Estimates, from a fitted model

# ML-estimated fundamental band gap [eV]; ML-estimated bulk modulus [gigapascals]; ML-estimated heat conductivity [W/(m K)]; ML-estimated melting point [K]; ML-estimated Debye temperature [K]
Ga₀.₉₁Fe₀.₀₉N: 2.76, 190, 25.8, 2000, 590
Si₀.₇TeSn₀.₃: 0.92, 30, 1.21, 820, 190
Rh₀.₉₂Ir₀.₀₈I₃: 1.10, 20, 1.17, 770, 140
KB₂.₇Al₀.₃P₂S₁₀: 3.36, 17, 1.82, 770, 250
Ag₂CdSiS₁.₄₄Se₂.₅₆: 2.20, 52, 0.368, 1100, 200
Li3Sb3PbS7: 1.33, 33, 0.85, 930, 230
Fm-3m NaCl0.96F0.04: 8.39, 26, 4.99, 1000, 320
Sn₀.₈Si₀.₂Te₂: 0.46, 23, 0.75, 800, 150
Rb5NaBiCl3Br6: 3.16, 15, 0.318, 790, 140
As2 Be1 Sn1: 1.20, 70, 11.1, 1200, 350
ZnGa₂TeSe₂.₇S₀.₃: 2.30, 45, 2.08, 1300, 250
Nd3BSeO9: 4.51, 120, 1.68, 1600, 390
P21/m Na0.1K0.9EuPSe4: 1.91, 21, 0.94, 980, 160
CuBiSeCl2: 1.19, 41, 0.82, 800, 190
cesium hexabromoselenate: 2.19, 14, 0.498, 900, 130
S8 Sn1 V4: 0.24, 77, 2.03, 1500, 350